- Os2ZrIn (Fm-3m), (311) slab: ML-DFT-r2SCAN vacuum work function 3.95 eV
- crystalline TaN gate electrode on amorphous SiO2: ML-DFT-r2SCAN (remark: a learned potential made the glass; this method failed a lab check) EWF 4.78 eV
- YSc12Ga2Te3Se6S4 (P6_3mc): ML-DFT-r2SCAN modulus of rigidity 48.6 GPa
- Li26RhTa9 (P6_3/mcm): ML-r²SCAN+rVV10, quasi-harmonic to first order mean linear thermal expansion coefficient at 300 K from r2SCAN 20.8 ppm/K